Surrogate-model predictions

formula	functional	remark	W$_{sep}$ [J m-2]
tetragonal hafnium oxide (101)/hexagonal potassium bismuthide (0001) junction	estimated r2SCAN+rVV10	-	0.66
orthorhombic scandium monogermanide (111)/rhombohedral LaCuO$_{3}$ (11-20) junction	estimated r2SCAN+rVV10	-	3.21
film of scandium (0001) on yttrium orthoaluminate (100)	estimated r2SCAN+rVV10	this method failed a lab check: a work of adhesion's change between two substrates	2.26
hexagonal Mo$_{2}$GaC (0001)/tetragonal Mo$_{3}$B$_{2}$ (100) junction	estimated r2SCAN+rVV10	-	5.43